- SrAg3Ga4O12 (space group Im-3): ML-DFT-HSE06 predicted E$_g$ 0.00 eV
- Mn$_4$Fe$_4$SnSb$_3$Pd$_{24}$ (space group P-31c, #163): ML-DFT-HSE06 predicted E$_g$ 0.00 eV
- PdPtSb (space group F-43m, #216): ML-DFT-HSE06 predicted E$_g$ 0.00 eV
- SO$_3$ (space group Cmcm, #63): ML-DFT-HSE06 predicted E$_g$ 6.85 eV
- CdAg₂GeSeS₃ (space group Pc): ML-DFT-HSE06 predicted E$_g$ 1.76 eV
- Tl$_2$LaAcSe$_4$ (space group P2/m, #10): ML-DFT-HSE06 predicted E$_g$ 2.15 eV
- C$_7$H$_6$N$_4$Zn (space group C2/c, #15): ML-DFT-HSE06 predicted E$_g$ 5.42 eV
- SrCu$_2$InSe$_4$ (space group I222, #23): ML-DFT-HSE06 predicted E$_g$ 0.00 eV
- TlIn(SO4)2F2 (space group P21/c): ML-DFT-HSE06 predicted E$_g$ 3.91 eV
- Cd$_3$InAlO$_6$ (space group R3m, #160): ML-DFT-HSE06 predicted E$_g$ 1.85 eV
- Na$_2$NpSnSe$_4$ (space group C2/c, #15): ML-GW (G0W0@HSE06) predicted E$_g$ 1.52 eV
- In$_2$TeSe$_2$ (space group P4$_2$/ncm, #138): ML-HSE06+D3 predicted E$_g$ 1.97 eV
- Ga6ZrIO13F3 (space group Cm): ML-G0W0 with spin-orbit coupling predicted E$_g$ 3.42 eV
- Sr2CuO2Cl (space group R-3m): ML-DFT-HSE06 predicted E$_g$ 4.18 eV
- BaCr2PaO8 (space group P-1): ML-DFT-HSE06 predicted E$_g$ 2.05 eV
- Y$_4$C$_3$ (space group I-43d, #220): ML-GW (G0W0@r2SCAN) predicted E$_g$ 1.06 eV
- BaCaSn$_2$SbP$_3$ (space group R3m, #160): an ML model of an optimally tuned hybrid with spin-orbit coupling predicted E$_g$ 0.62 eV
- CsPaGeO$_5$ (space group C2/c, #15): ML-DFT-HSE06 predicted E$_g$ 5.20 eV
- BaGeN$_2$ (space group P4/nmm, #129): ML-DFT-HSE06 predicted E$_g$ 1.56 eV
- BaPd$_2$BiSb (space group P2$_1$/m, #11): ML-DFT-HSE06 predicted E$_g$ 0.00 eV
- Ga$_7$AlP$_8$ (space group F-43m, #216): ML-QSGW predicted E$_g$ 2.71 eV
- Lu$_2$Mg$_3$CdGe$_2$Se$_{10}$ (space group P-43m, #215): ML-DFT-HSE06 predicted E$_g$ 1.02 eV
- Li7Ba8RuTe4Se12 (space group P1): ML-DFT-HSE06 predicted E$_g$ 1.04 eV
- Y2Al2InB3O12 (space group P21/c): ML-DFT-HSE06 predicted E$_g$ 6.31 eV